Predictions of a model fitted to DFT for real and hypothetical materials (not simulated directly).

Crystal  Symmetry  System  Theory  Result
palladium monosilicide (PdSi)  Pnma, #62  (011) facet  ML-RPBE  OH adsorption energy using the revised PBE functional of Hammer, Hansen and Nørskov -0.95 eV
Y6PN2S3  C2/m  (20-1) surface  an ML model of the study of adsorption in HSE06+D4 (starting from r²SCAN's structures)  O adsorption energy (HSE06+D4) -1.84 eV
SrMg8Rh4  I4/mmm  (110) surface  an ML model of the study of adsorption in HSE06+D4 (starting from r²SCAN+rVV10's structures)  E_ads of HCOO (HSE06+D4) -3.25 eV
Y4AlTe3  Pm-3m  (100) surface  ML-r²SCAN  meta-GGA (r2SCAN) adsorption energy for *H -0.31 eV
mercuric sulfide (HgS)  F-43m, #216  (110) facet  ML-RPBE  COOH adsorption energy using the revised PBE functional of Hammer, Hansen and Nørskov 0.63 eV
YbRhAs  P-6m2  (10-11) surface  ML-RPBE  OH adsorption energy using the revised PBE functional of Hammer, Hansen and Nørskov -0.98 eV
Co2NiSi  Fm-3m, #225  (311) facet  ML-RPBE  RPBE adsorption energy of N -0.38 eV
AlInSr2  P4/mmm, #123  (001) facet  an ML model of the study of adsorption in HSE06+D4 (starting from r²SCAN's structures)  E_ads of CH3 (HSE06+D4) 0.28 eV
Ag2Zr  P6/mmm, #191  (10-11) facet  ML-RPBE  RPBE adsorption energy of H -0.42 eV
pentacopper silicide (Cu5Si)  P6322, #182  (11-20) facet  ML-RPBE  RPBE adsorption energy of H -0.15 eV
Ti4Pd20AgPt11Al4  P-1  (001) surface  ML-r²SCAN  meta-GGA (r2SCAN) adsorption energy for *O 1.45 eV
N2ScTi  P63/mmc, #194  (10-11) facet  ML-RPBE  RPBE adsorption energy of H -1.02 eV
dititanium carbide (Ti2C)  P-31m, #162  (0001) facet  ML-r²SCAN  meta-GGA (r2SCAN) adsorption energy for *F -3.17 eV
Pd4In3GaSb4  P-43m  (221) surface  an ML model of the study of adsorption in HSE06+D4 (starting from r²SCAN's structures)  H adsorption energy (HSE06+D4) -0.07 eV
indium orthoborate (InBO3)  R3, #146  (01-15) facet  ML-RPBE  RPBE adsorption energy of H -0.04 eV
As4Cr5Ir2Sr3W11  Cmce, #64  (001) facet  ML-r²SCAN  meta-GGA (r2SCAN) adsorption energy for *H -0.45 eV
PoSeTe  P213, #198  (100) facet  ML-RPBE  RPBE adsorption energy of H 0.55 eV
As2Se4Si  Pccm, #49  (120) facet  ML-RPBE  RPBE adsorption energy of S 0.42 eV
DyPdGa2  Cmcm  (130) surface  an ML model of the study of adsorption in HSE06+D4 (starting from r²SCAN's structures)  S adsorption energy (HSE06+D4) -2.46 eV
BiNa2NbO6  R3, #146  (01-12) facet  ML-r²SCAN  ΔE_CH3* (r2SCAN) -0.20 eV
Mn3Ti  Immm, #71  (011) facet  ML-RPBE  RPBE adsorption energy of C 0.89 eV
Cu13Ga2  P-6, #174  (21-31) facet  ML-RPBE  OOH adsorption energy using the revised PBE functional of Hammer, Hansen and Nørskov 3.51 eV
Ca2F2O  C2/m, #12  (110) facet  ML-RPBE  RPBE adsorption energy of N 2.24 eV
MgS4SnZr  Imma, #74  (101) facet  ML-RPBE  RPBE adsorption energy of N 1.25 eV
B7Ni12Zr2  P-6, #174  (12-31) facet  ML-r²SCAN  ΔE_H2O* (r2SCAN) -0.98 eV
Ba3C2Si4  Ibam, #72  (011) facet  ML-r²SCAN  meta-GGA (r2SCAN) adsorption energy for *H -0.57 eV
MgNZr3  Pmmm, #47  (112) facet  an ML model of the study of adsorption in HSE06 (starting from r²SCAN's structures)  H adsorption energy (HSE06) -1.33 eV
CrNi3  P63/mmc, #194  (20-23) facet  ML-RPBE  RPBE adsorption energy of H -0.57 eV
rhodium metal (Rh)  P63/mmc, #194  (0001) facet  ML-r²SCAN  meta-GGA (r2SCAN) adsorption energy for *C 1.44 eV
ZrSi  Pnma  (210) surface  ML-r²SCAN  meta-GGA (r2SCAN) adsorption energy for *H -0.23 eV
Ni6Rh5Pt  Immm  (101) surface  an ML model of the study of adsorption in HSE06+D4 (starting from r²SCAN's structures)  E_ads of H2O (HSE06+D4) -0.63 eV
S6V2Zn  P-1, #2  (110) facet  ML-RPBE  RPBE adsorption energy of H -0.07 eV